Machine-learning estimates, not calculations

- Im3̄m W(100)/P6₃/mmc RhTe(101̄0) junction: ML-predicted r2SCAN+rVV10 ideal work of separation (W_sep) 3.5 J/m2
- C2/m Nb2Se(100) on R-3m CuCrO2(1-102): ML-predicted r2SCAN+rVV10 (remark: this method failed a lab check: work of separation) ideal work of separation (W_sep) 1.3 J/m2
- Fd3̄m YPt₂(100)/Pm3̄m CoAl(110) junction: ML-predicted r2SCAN+rVV10 ideal work of separation (W_sep) 3.3 J/m2
- Fm3̄m HfB₁₂(111)/R3̄c Fe₂O₃(0001) junction: ML-predicted r2SCAN+rVV10 (remark: this method failed a lab check: work of separation) ideal work of separation (W_sep) 2.3 J/m2
- Cmcm Pd₃Te₂(010)/P6₃/mmc NbSe₂(0001) junction: ML-predicted r2SCAN+rVV10 ideal work of separation (W_sep) 0.9 J/m2
- Pm3̄m HoHg(110)/Fd3̄m Si(100) junction: ML-predicted r2SCAN+rVV10 (remark: this method failed a lab check: work of separation) ideal work of separation (W_sep) 2.3 J/m2
- I4/mcm RbN₃(001)/Fm3̄m Li₂Te(110) junction: ML-predicted r2SCAN+rVV10 ideal work of separation (W_sep) 0.5 J/m2
- I41/amd WB(001) on R-3m KNdTe2(10-14): ML-predicted r2SCAN+rVV10 (remark: this method failed a lab check: work of separation) ideal work of separation (W_sep) 1 J/m2
- P3̄m1 CaCd₂As₂(101̄1)/Pm3̄m RbMnF₃(100) junction: ML-predicted r2SCAN+rVV10 ideal work of separation (W_sep) 0.8 J/m2
- P6₃/mmc Ti₃Al(202̄1)/P6̄m2 WC(112̄0) junction: ML-predicted r2SCAN+rVV10 ideal work of separation (W_sep) 5.5 J/m2
- R3̄m Bi(011̄2)/R3̄m Sr₃P₂O₈(0001) junction: ML-predicted r2SCAN+rVV10 (remark: this method failed a lab check: work of separation) ideal work of separation (W_sep) 0.3 J/m2
- P6₃/m Nb₃S₄(112̄0)/I222 Ag₂BaSnS₄(010) junction: ML-predicted r2SCAN+rVV10 (remark: this method failed a lab check: work of separation) ideal work of separation (W_sep) 0.7 J/m2
- I4/mmm Ba₄Sb₂O(001)/P2₁/m Zn₃Mo₂O₉(001) junction: ML-predicted r2SCAN+rVV10 ideal work of separation (W_sep) 1.3 J/m2
- Im3̄m Ta(111)/Pa3̄ PdSb₂(111) junction: ML-predicted r2SCAN+rVV10 ideal work of separation (W_sep) 4.4 J/m2
- Cmcm Pd3S(111) on Fm-3m ThP(100): ML-predicted r2SCAN+rVV10 ideal work of separation (W_sep) 2.7 J/m2
- Fm3̄m Pt(111)/P2₁3 RhSi(110) junction: ML-predicted r2SCAN+rVV10 ideal work of separation (W_sep) 3.7 J/m2